At the ML-HSE06 level, melt-quenched amorphous Ga22.9Al10.6Mg8.9O54.1N3.5 (remark: a learned potential made the glass) shows a predicted band gap (tail states included) of 4.0 eV. According to ML-HSE06, N_Se in BaAgSeF (#129) (remark: further charges may be stable) has a (0/-) thermodynamic transition level above the valence band edge of 1.2 eV. At the ML-r2SCAN+rVV10 with HSE06 band edges level, the Zr(0001)/1L GaSe contact (remark: this method failed a lab check) shows an electron Schottky barrier of 1.6 eV. At the ML-r2SCAN+rVV10 level, amorphous In45Si29Ge26 oxide (remark: a learned potential made the glass) shows a Young's modulus E of 82 GPa. According to ML-r2SCAN+rVV10, a (010)-oriented surface of CdMgS2 (#8) (from the bulk band edges) has a VBM depth below vacuum of 6.5 eV. According to ML-DD-RSH-CAM, Cu_i in Mg2SiO4 (#91) (remark: further charges may be stable) has a (0/-) thermodynamic transition level above the valence band edge of 7.9 eV. According to ML-r2SCAN+rVV10, melt-quenched amorphous Sr21.8Ta17.1O53.7N7.3 (remark: a learned potential made the glass) has an energy of formation ΔEf of -3.0 eV per atom. At the ML-r2SCAN level, amorphous SiO2/HfO2 with an oxide layer of Tm (remark: a learned potential made the glass; this method failed a lab check; the HfO2 is largely crystalline) shows a Vth change of -0.24 V. At the ML-r2SCAN+rVV10 level, monoclinic Ta6S(10-1) on top of cubic C(100), fit 2 (remark: this method failed a lab check) shows an interfacial work of separation of 4.7 J/m^2. At the ML-r2SCAN level, TiMoRh6 (#123) shows a rigidity modulus of 163 GPa. At the ML-r2SCAN+rVV10 level, two-layer TiNbTe4 (remark: this method failed a lab check) shows a work of adhesion of 0.37 J/m^2. At the ML-r2SCAN level, Ti10Sn6Zn (#162) shows a predicted E_gap of 0.0 eV. According to ML-PBEsol+SOC, UO2 (#191) has an intrinsic resistivity at 300 K of 52 micro-ohm cm. At the ML-r2SCAN level, a (121)-oriented surface of TiCrB4 (#71) shows a γ_surf of 2.6 J/m^2. According to ML-r2SCAN+rVV10, Li2Ru4Ga3 (I4/mmm) has a bulk modulus K of 103 GPa. According to ML-r2SCAN+rVV10 with HSE06 band edges, monolayer BiOI on NiTe2 (remark: this method failed a lab check) has an electron Schottky barrier of -0.1 eV. According to ML-r2SCAN, a neutral Sc vacancy in ScMg2Sn (P4/mmm) (Sc-rich) has an E_form of 1.6 eV. At the ML-r2SCAN level, NdPd4Si4 (#87) (remark: 4f levels left out) shows a predicted E_gap of 0.0 eV. At the ML-HSE06+SOC level, the Ge–Al0.8125Ga0.1875As0.3125P0.6875 heterointerface, pseudomorphic on Si0.95Ge0.05(110) (remark: this method failed a lab check) shows a VBO (first layer − the second layer) of 1.6 eV. At the ML-r2SCAN level, CsK5F6 (#12) shows an effective mass of electrons of 0.5 m_e. At the ML-r2SCAN level, amorphous Al66Y25Sc9 oxide (remark: a learned potential made the glass) shows a per-atom formation energy of -3.3 eV per atom. According to ML-GW (G₀W₀@r2SCAN), Cd4Cu2Si3Hg3Te9S3 (P-1) has a predicted E_gap of 1.2 eV. According to an ML model of the study of a defect (r2SCAN, against HSE06's band edges), H_i in Hf3GeO8 (#2) (remark: further charges may be stable) has an E_form (mid-gap Fermi level, growth conditions favoring the defect) of 0.9 eV. At the ML-HSE06+SOC level, In0.5625Al0.4375P/Al0.8125Ga0.1875As0.125P0.875 on GaP(110) (remark: this method failed a lab check) shows a CBO (second layer − the first layer) of 0.2 eV. According to ML-r2SCAN+rVV10, a (0001)-oriented surface of SrMg2N2 (#164) has a VBM depth below vacuum of 3.3 eV. According to ML-r2SCAN with HSE06 band edges, Cr_Ca in CaTiTeO6 (#149) (remark: further charges may be stable) has a (0/-) thermodynamic transition level above the valence band edge of 4.0 eV. At the ML-HSE06 level, Ba3Co5Ag5F26 (#69) shows an optical permittivity ε_opt of 2.8. At the ML-r2SCAN+rVV10 with HSE06 band edges level, C_As in SbAsO4 (#11) (remark: further charges may be stable) shows a (0/-) thermodynamic transition level above the valence band edge of 1.1 eV. According to ML-r2SCAN, Ti4AlZn4Cr3GaSi3 (#5) has an intraband plasma frequency of 1.7 eV. At the ML-r2SCAN+rVV10 with HSE06 band edges level, Pb(001) deposited on TiO2(110) (brookite structure) shows an electron Schottky barrier of 0.4 eV. At the ML-r2SCAN level, melt-quenched amorphous Si-Ta-B-O (cation ratio Si:Ta:B = 78:13:9) (remark: a learned potential made the glass) shows a static relative permittivity of 4.7. At the ML-r2SCAN with hybrid band edges level, the a-YNdO3/GaN insulator-semiconductor interface (remark: a learned potential made the glass; this method failed a lab check; 4f levels left out) shows a conduction band offset (insulator relative to the semiconductor) of 1.4 eV.